Surrogate-model predictions

ML-predicted r2SCAN+rVV10 gives MoN-terminated MoN (11−20) covered by Nb (110) (remark: this method has passed no lab check, and failed one on pairs that react) an ideal work of separation of 4.54 J/m².

ML-predicted r2SCAN+rVV10 predicts that SrZnF4 (112) [I4_1/a] covered by BaCu4S3 (010) [Cmcm] has an ideal work of separation of 0.56 J/m².

ML-predicted r2SCAN+rVV10 gives Pm-3m TiRu(100) on Cmcm Hf3AlN(001) an ideal work of separation of 5.26 J/m².

ML-predicted r2SCAN+rVV10 predicts that 6H SiC (0001)A covered by Ta2AlC (0001) [P6_3/mmc] (remark: this method failed a lab check: work of separation) has an ideal work of separation of 5.24 J/m².

ML-predicted r2SCAN+rVV10 gives MgAl2O4 (001) covered by AgMg (110) (remark: this method failed a lab check: a work of adhesion's change between two substrates) an ideal work of separation of 0.53 J/m².

ML-predicted r2SCAN+rVV10 gives Y2Si2O7 (110) [C2/m] covered by CuS (0001) [P6_3/mmc] (remark: this method failed a lab check: work of separation) an ideal work of separation of 0.68 J/m².

ML-predicted r2SCAN+rVV10 predicts that PtSn (10-10) [P6_3/mmc] covered by TaC (100) [Fm-3m] has an ideal work of separation of 1.27 J/m².

ML-predicted r2SCAN+rVV10 predicts that Cu2S (101) [P4_32_12] covered by InGaP2 (112) [P-4m2] [zincblende (110)] has an ideal work of separation of 0.96 J/m².